{"compound": "orthorhombic CuAs", "space_group": "#62", "method": "ML-r²SCAN, quasi-harmonic to first order", "average linear CTE at 300 K (r2SCAN) [×10⁻⁶ K⁻¹]": 15.9}
{"compound": "NaLiY4ZnF16", "space_group": "C2/m", "system": "Cr on Li's site", "method": "ML-r²SCAN with HSE06 band edges", "remark": "further charges may be stable", "(+1/0) defect level above the top of the valence band [eV]": 6.03}
{"compound": "monolayer arsenene on Ta(111)", "method": "ML-r²SCAN+rVV10 with HSE06 band edges", "remark": "this method failed a lab check", "electron barrier height [eV]": 1.31}
{"compound": "tetragonal Bi8Rh8O27", "space_group": "#115", "system": "neutral Rh monovacancy, Rh-rich", "method": "ML-r2SCAN", "E_form [eV]": 2.93}